Approximate values: calculated results with some random noise added.

According to approximate hybrid DFT (HSE06), the double donor level (2+/+) below Ec for La on Hf's site next to Ta on Hf's site in HfZrO4 (Pc, an ordered alloy) (remark: the host may rearrange around La_Hf–Ta_Hf(+2)) equals about 5.01 eV.
For reference, the approximate HSE06 + SOC change in electron barrier height (ΔΦB,n) for substitutional Al on Si site 1 (1 Ge and 3 Si neighbors) in layer 4 of the a-Ti0.50(Si,Ge)0.50/Si0.5Ge0.5 interface (sample 3) is about 0.54 eV.
In this work, the relative energy E_rel at the indium site in the 1st atomic plane of In0.5Al0.5P (main interface site taken as zero) for Si replacing Al, Ga or In at the interface of In0.5Al0.5P grown on (001) In0.5Ga0.5P (incorporated dose: 1.55x10^14 at/cm2) at the approximate DFT (r2SCAN) level is 0.1 eV.
As for B on Si's site next to La on Hf's site in HfSiO4 (I41/amd), the double acceptor level (-/2-) above Ev with approximate DFT (r2SCAN) comes out at about 0.6 eV.
The approximate r2SCAN+rVV10 with HSE06 band edges number for the valence band offset ΔEv (positive if lower in HgCdTe2) of rhombohedral Al2O3(01-12) deposited on HgCdTe2(100) [zincblende (110)] is -3.2 eV.
What does approximate hybrid DFT (HSE06) give for the pairing energy (isolated defects minus complex) for neutral defects of In on Ga's site next to In on Ga's site in zinc-blende GaAs (F-43m)? -0.42 eV.
For the acceptor level (0/-) above Ev of the point defect Sc_Zr in baddeleyite (zirconia), approximate hybrid DFT (HSE06) yields 0.52 eV.
When interstitial O at the Ge/Si(110) interface (incorporated dose: 0.8x10^14 at/cm2) is treated with approximate DFT (r2SCAN), the dopant segregation energy (interface minus Ge bulk) is about -1.54 eV.
For reference, the approximate DFT (r2SCAN) ΔEm for migration in the (0 0 1) plane for Cr_i migration in tin monoxide (SnO) (P4/nmm, No. 129, tetragonal, +1 charge state, unpaired electrons: 3) (remark: If the spin changes on the way, to 5 unpaired electrons, the barrier in r2SCAN could be as low as 1.24 eV; If the spin changes on the way, to 5 unpaired electrons, the barrier in HSE06 could be as low as 1.06 eV) is about 2.07 eV.
The table lists the approximate r2SCAN+rVV10 unrelaxed W_sep for monolayer BiOI on PdTe2 as 0.38 J/m2.
